{"formula": "ordered Zn1.8Hg1.2Co", "sg": "No. 146", "xc": "ML-r2SCAN meta-GGA", "ΔEf [eV per atom]": 0.1}
{"formula": "SrMn6Ga4Ni3IrRu2", "sg": "No. 166", "xc": "ML-r2SCAN meta-GGA", "ΔEf [eV per atom]": -0.3}
{"formula": "K2RbMn3Cl9", "sg": "No. 166", "xc": "ML-r2SCAN+U+rVV10", "ΔEf [eV per atom]": -1.9}
{"formula": "BeAu2O4", "sg": "No. 129", "xc": "ML-r2SCAN+rVV10", "ΔEf [eV per atom]": -0.9}
{"formula": "Ta5In4Fe7Ir5Ru", "sg": "No. 71", "xc": "ML-r2SCAN meta-GGA", "ΔEf [eV per atom]": -0.2}
{"formula": "ZrMoS3", "sg": "No. 11", "xc": "ML-r2SCAN meta-GGA", "ΔEf [eV per atom]": -1.3}
{"formula": "Tb4As3Se", "sg": "No. 139", "xc": "ML-r2SCAN+rVV10", "ΔEf [eV per atom]": -2.0}
{"formula": "La3Hg2Al2N3", "sg": "No. 139", "xc": "ML-r2SCAN meta-GGA", "ΔEf [eV per atom]": -1.1}
{"formula": "Cs2Cu3ZrF12", "sg": "No. 11", "xc": "ML-r2SCAN+U", "ΔEf [eV per atom]": -2.8}
{"formula": "Ba2NaHf2HPdO9", "sg": "No. 111", "xc": "ML-r2SCAN meta-GGA", "ΔEf [eV per atom]": -2.6}
{"formula": "Sc3Nb9CuB7C3", "sg": "No. 216", "xc": "ML-r2SCAN meta-GGA", "ΔEf [eV per atom]": -0.7}
{"formula": "TaWO4", "sg": "No. 65", "xc": "ML-r2SCAN+U", "ΔEf [eV per atom]": -2.5}